A fitted model's guesses for known or invented materials:

Calculations on BaSr6Te4PbSe4 (P-1) with ML-r2SCAN+rVV10 shifted to the HSE06 gap yield a predicted absorption onset relative to the band gap of 0.221 eV.

With ML-r²SCAN, we obtain for Ba4Si4Ir4RuPt2 (Imma) a charge-current spin polarization Pj of 6 %.

Calculations on BaPt2GeZn (I4mm, No. 107) with ML-r²SCAN yield a modulus of hydrostatic compression of 73 GPa.

With ML-HSE06 + spin-orbit coupling, we obtain for the GaAs/AlAs1−xSbx (x = 0.25) interface on InP(001) a predicted band gap Eg of the first layer of 0.67 eV.

Calculations on Im-3m Cr(110) on C2/c ZnSiO3(010) with ML-r2SCAN+rVV10 with HSE06 band edges (remark: this method failed a lab check) yield a Schottky barrier height for holes of 4.33 eV.

Calculations on NiAmTeO6 (P4_2nm, No. 102) with ML-PBEsol+U yield a stiffness matrix element C33 of 308 GPa.

With ML-r2SCAN+rVV10 with HSE06 band edges, we obtain for the V2O5(001)/InP(110) interface an electron barrier from the substrate into the film of -0.76 eV.

With ML-r2SCAN+U, we obtain for KFeTe2Se8 (C2/c, No. 15) a gravimetric heat capacity at constant volume (298 K) of 0.293 J/(g K).

Calculations on C8H12Cl3N5Os (C2/c, No. 15) with ML-r2SCAN + spin-orbit coupling yield a linear spin-splitting coefficient of the conduction band of 0.0000 eV Å.

With ML-r²SCAN, we obtain for Ti5AlSb2 (I4/mcm, No. 140) a 700–1350 nm absorption cross section per volume of a sphere in water in the small-particle limit of 5.96 μm²/μm³.

With ML-r²SCAN, we obtain for LiZn3GaCo3N4 (P1, No. 1) a maximum magnetic moment on an individual atom of 1.71 Bohr magnetons.

With ML-r2SCAN shifted to the HSE06 gap, we obtain for Ni2ZrF8 (I-42m, No. 121) an E_onset (direct absorption, α = 10/μm) of 6.81 eV.

With ML-r2SCAN+rVV10 and r2SCAN, we obtain for C12H24Br2CaB6O7 (C2) a maximum harvesting FOM (e31,f)²/(ε_0ε_r) of 0.42 GPa.

With ML-r2SCAN+U shifted to the HSE06 gap, we obtain for Ca3Mo2O8 (C2) a birefringence Δn at 589 nm of 0.154.

Calculations on Sc6Ge2PTe3 (C2/m, No. 12) with ML-r²SCAN yield a stiffness matrix element C13 of 46 GPa.

With ML-r2SCAN+rVV10, we obtain for Zn2Sn2SbP3 (C2) a valence-band separation Ev1 − Ev2 of 0.031 eV.

With ML-r²SCAN, we obtain for Hf4MgFeCuNi7 (P3m1, No. 156) a modulus of hydrostatic compression of 164 GPa.

Calculations on La2Th6H8C3N (Cm, No. 8) with ML-r²SCAN yield a universal anisotropy index (5G_V/GR + KV/KR − 6) of 0.204.

With ML-r²SCAN, we obtain for PdZn3 (I4/mmm, No. 139) a dip reflectivity R_dip of 50.7 %.

Calculations on La3PdAu2As3 (P-62m) with ML-r²SCAN yield a reflectivity for light of wavelength 650 nm of 46.3 %.

With ML-r²SCAN, we obtain for CaCu2Pu2 (I4/mmm, No. 139) a phonon contribution to the Helmholtz free energy (T = 50 K) of 17.9 meV atom⁻¹.

Calculations on Zr2SnO5 (P2_1, No. 4) with ML-r²SCAN yield a dimensionless Fröhlich hole–phonon coupling constant of 3.2.

With ML-r²SCAN, we obtain for a neutral missing N atom (VN) in Hf3AsN (Cmcm, No. 63) a total magnetic moment difference (cell with one vacancy minus perfect cell) of -0.004 Bohr magnetons.

Calculations on Ti6Nb2Al (C2/m, No. 12) with ML-r²SCAN yield a Debye-averaged speed of sound of 2.96 km s⁻¹.